Surrogate-model predictions

Calculations on hexagonal MoTe2(0001) covered by MgB2(0001) with estimated r²SCAN+rVV10 (remark: this method failed a lab check: work of separation) yield a work of separation of 0.6 J/m². Calculations on PrAlO3(0001) covered by Ti3AlC2(0001) with estimated r²SCAN+rVV10 (remark: this method failed a lab check: work of separation) yield a work of separation of 2.1 J/m². Calculations on Be(0001) on Si-ended W5Si3(110) (W5Si3 structure) with estimated r²SCAN+rVV10 (remark: this method has passed no lab check, and failed one on pairs that react) yield a work of separation of 2.2 J/m². With estimated r²SCAN+rVV10, we obtain for CuCl(100) covered by TaS2(0001) (remark: this method failed a lab check: work of separation) a work of separation of 0.7 J/m². Calculations on Pm-3n Nb3Ge(111) on P4/nmm CuMnAs(100) with estimated r²SCAN+rVV10 yield a work of separation of 3.2 J/m². Calculations on Cu2ZnSnS4(100) covered by ScAs(100) with estimated r²SCAN+rVV10 (remark: this method failed a lab check: work of separation) yield a work of separation of 0.7 J/m². With estimated r²SCAN+rVV10, we obtain for Na3P(10-10) covered by Ag(111) (remark: this method failed a lab check: work of separation) a work of separation of 0.6 J/m². Calculations on hexagonal CdSe(11-20) covered by Bi4Si3O12(100) with estimated r²SCAN+rVV10 yield a work of separation of 0.4 J/m². Calculations on AlP(110) covered by LaTaO4(001) with estimated r²SCAN+rVV10 yield a work of separation of 1.5 J/m². Calculations on CuInS2(110) covered by PtGe(001) with estimated r²SCAN+rVV10 (remark: this method failed a lab check: work of separation) yield a work of separation of 1.5 J/m². With estimated r²SCAN+rVV10, we obtain for CoGe2(201) covered by NbIr(110) a work of separation of 4.1 J/m². With estimated r²SCAN+rVV10, we obtain for Mo3Te4(01-12) covered by Ta3Al2C(110) a work of separation of 2 J/m². Calculations on MgSb2O6(001) covered by ZrB2(10-11) with estimated r²SCAN+rVV10 (remark: this method failed a lab check: work of separation) yield a work of separation of 4.5 J/m². With estimated r²SCAN+rVV10, we obtain for Sr3V2O8(0001) covered by SnWO4(010) a work of separation of 0.6 J/m². Calculations on P63/mmc NbSe2(0001) on Pm-3m Ni3Si(100) with estimated r²SCAN+rVV10 yield a work of separation of 2.3 J/m². With estimated r²SCAN+rVV10, we obtain for Cmcm Nb2B3(010) on P4/mmm NbRu(111) a work of separation of 4.5 J/m².